These calculated values have been blurred a little, so none is exact.

We report the approximate HSE06 segregation energy (from the interior of Al0.25Ga0.75N) for the Si-on-Al or Si-on-Ga substitutional defect at the interface of Al0.25Ga0.75N on (0001) GaN (2.85×10¹⁴ atoms/cm²) as -0.02 eV.
Approximate r2SCAN puts the segregation energy (from the interior of AlAs) for B in place of Al or Ga at the interface of AlAs on GaAs(001) (1.56×10¹⁴ per cm²) at about -0.13 eV.
The approximate r2SCAN data give the segregation energy (from the interior of In0.5Ga0.5As) for O in place of As or P at the interface of In0.5Ga0.5As on InP(001) (1.43×10¹⁴ per cm²) as -0.19 eV.
The approximate r2SCAN result for the segregation energy (from the interior of GaAs) of the In-on-Al or In-on-Ga substitutional defect at the interface of Al0.5Ga0.5As on (001) GaAs (1.56×10¹⁴ atoms/cm²) is about 0.0 eV.
The approximate r2SCAN data give the segregation energy (from the interior of In0.5Ga0.5As) for the N-on-As or N-on-P substitutional defect at the interface of In0.5Ga0.5As on (001) InP (1.43×10¹⁴ atoms/cm²) as -0.1 eV.
